According to ML-DFT-r2SCAN, cubic AuPSi in F-43m has a cohesive energy with spin-orbit coupling of 3.85 eV/atom. According to ML-r2SCAN with spin–orbit coupling, trigonal Cl9Cs2LiSb2 in P-3m1 has a valence spin splitting of 0.00 meV.